# Values estimated by a neural network for possibly hypothetical materials (not first-principles results)

ML-r²SCAN+rVV10 gives BiSc2Ca2Sb in #99 a T_D of 283 K. ML-r2SCAN predicts that Pd3Ba2F12 in #2 has a T_D of 261 K. ML-r2SCAN predicts that La3SbP2 in #63 has a T_D of 267 K. ML-r²SCAN+U+rVV10 gives LaCoO3 in P3121 a T_D of 486 K. ML-r²SCAN+rVV10 predicts that C10H12N4O in #13 has a T_D of 343 K. ML-r2SCAN predicts that InPtNi2 in #123 has a T_D of 339 K. ML-r2SCAN gives RbHf2As3O12 in #167 a T_D of 394 K. ML-r2SCAN predicts that ordered Zr0.125Ti0.875ScAsO6 in #163 has a T_D of 671 K. ML-r2SCAN predicts that Mo3Ti5 in #140 has a T_D of 292 K. ML-r2SCAN gives Sn2ScY3C in #71 a T_D of 352 K. ML-r²SCAN+rVV10 predicts that Nb2PdTe6 in C2/m has a T_D of 169 K. ML-r2SCAN predicts that Ba2Ni2C2N in C2/m has a T_D of 263 K. ML-r2SCAN predicts that LaGa4 in Imma has a T_D of 290 K. ML-r²SCAN+rVV10 predicts that BiYO2F2 in #115 has a T_D of 354 K. ML-r2SCAN gives LaGe2Cu in #12 a T_D of 320 K. ML-r²SCAN+U predicts that PbNiY2O6 in #14 has a T_D of 437 K.